# Estimates from a network trained on simulations for possibly hypothetical materials

At the ML-r2SCAN with HSE06 band edges level, RhIn on CdTe(001) (remark: this method failed a lab check) shows an n-type Schottky barrier height of 0.4 eV. According to ML-r2SCAN with HSE06 band edges, Nb3Os on Ge(111) (remark: this method failed a lab check) has an n-type Schottky barrier height of 0.5 eV.